Surrogate-model predictions

| compound | method | remark | work of separation W_sep [J/m2] |
|---|---|---|---|
| hexagonal Sr3GaN3(10-11) on PuBr3-type DyCl3(010) | estimated r2SCAN+rVV10 | - | 0.5 |
| α2-Ti3Al(0001) on cubic NiMnSb(100) | estimated r2SCAN+rVV10 | - | 3.8 |
| interface between AgMg(110) and TiSi2(111) (C49 structure) | estimated r2SCAN+rVV10 | this method has passed no lab check, and failed one on pairs that react | 1.8 |
| orthorhombic VB(010) on rhombohedral TlBiTe2(10-14) | estimated r2SCAN+rVV10 | this method failed a lab check: work of separation | 2.4 |
| cubic YPd3(111) on monoclinic HfZrO4(001) [ferroelectric hafnia (100)] | estimated r2SCAN+rVV10 | this method failed a lab check: work of separation | 1.7 |
| cubic Ni3Ge(111) on hexagonal Pr(0001) | estimated r2SCAN+rVV10 | - | 3 |
| P63/mmc Ti2AlN(0001) on Im-3m Na(111) | estimated r2SCAN+rVV10 | - | 1.6 |
| cubic PbS(111) on tetragonal Ag2BaGeS4(110) | estimated r2SCAN+rVV10 | - | 0.7 |